Estimates, from a fitted model

For each compound: ML-estimated volume per atom [Å^3]; ML-estimated Debye temperature θ_D [kelvin]
Y₂Cu₂Sn, 21 291
SrLiP3C3O3, 16.2 297
CsDy₂Cu₃O₅, 16.9 278
Cs₃.₂Rb₀.₈HgHSe₄O₀.₅, 34 118
La₂SiMo₃P₃O₁₉, 13.0 434
ZnBr₂O₆, 14.8 244
BaGa₃Rh₃, 18.7 278
BaTbMgS₃, 24 296
VCl₂O₉, 14.1 268
PSeBr, 28 151
AlSi4H12NO, 12.7 308
Nb₄MgO₁₁, 12.1 514
Ti₂Fe₂Ge₂P₃, 13.7 515
TbAgSe₂, 25 206
SrPdF₆, 13.3 273
Ce₂GeTeO₄, 17.1 317
Al₄O₁₆Sb₄Si₃, 13.8 426
SrGeAs₂O₈, 13.1 420
H6Sn6AuClO2, 17.9 183
Pd₃Ir, 14.5 311
HgZrF₆, 15.2 186
CsNaO, 22 197
Ce₄IrAu, 27 152
RbC4O3Cl2H4Br, 15.4 198
ClH₅CoC₃O₂Se (P2₁2₁2₁, #19), 12.2 266
Al₀.₉₇Sb₀.₀₃ (P6₃/mmc, #194), 17.2 414
CuH₁₀Ni₂N₂Cl₄, 11.3 316
CrAs₂, 16.1 431
Nd₂Co₂Sn, 22 230
Sc3Ga5S12, 21 315
Ba₄CdAl₂S₆Cl₄ (Cmce, #64), 27 233
CeAsS (Pnma, #62), 23 306